Machine-learning estimates, not calculations

Within estimated HSE06, a complex of a Zn dopant on an Al site and a Cl interstitial in corundum (aluminum oxide) is found to have a pairing energy (energy released on pairing) for (Zn_Al-Cl_i)^2- formed from Zn_Al^- + Cl_i^- of 0.09 eV.
A complex of an As dopant on an O site and a Li interstitial in monoclinic hafnia was studied in ML-HSE06 (remark: shallow levels aren't counted), where its (0/2-) CTL below the CBM equals 0.19 eV.
A complex of a Lu dopant on a C site and a Si vacancy in 4H-silicon carbide was studied in ML-predicted HSE06, where its pairing energy (energy released on pairing) for (Lu_C-V_Si)^0 formed from Lu_C^+ + V_Si^- equals 5.75 eV.
Within ML-predicted HSE06, Mg on Ga's site next to a vacancy of N in wurtzite GaN (P63mc) (remark: shallow levels aren't counted) is found to have a (2+/0) CTL above the VBM of 0.77 eV.
B on Y's site next to C on O's site in cubic Y2O3 (Ia-3) was studied in ML-predicted HSE06 (remark: shallow levels aren't counted), where its (0/-) CTL below the CBM equals 1.95 eV.
Within ML-estimated HSE06, a complex of an As dopant on a Si site and a Si antisite on the Hf site in hafnon (hafnium silicate) (remark: shallow levels aren't counted) is found to have a (2+/+) CTL above the VBM of 0.25 eV.
A complex of a Fe interstitial and interstitial Si in silicon was studied in surrogate HSE06 (remark: shallow levels aren't counted), where its (0/-) CTL above the VBM equals 1.1 eV.